# Learned estimates of DFT results for known or invented materials

BaSe (100)/Ca$_3$BiN (110) interface by ML-r2SCAN+rVV10 with HSE06 band edges -> valence band offset of BaSe with respect to Ca$_3$BiN -2.90 eV
NbN (100) contact to monolayer WSSe (Se side down) by ML-r2SCAN+rVV10 -> unrelaxed work of adhesion 0.78 J m-2
crystalline V$_3$Al on HfO$_2$, with 7 O/nm² at the interface by ML-r²SCAN (remark: a learned potential made the glass) -> unrelaxed W$_{sep}$ 2.59 J m-2
ZrO$_2$–Y$_2$O$_3$ glass (94.2 mol% ZrO$_2$, 5.8 mol% Y$_2$O$_3$) by ML-r2SCAN+rVV10 (remark: a learned potential made the glass) -> E-modulus 138 GPa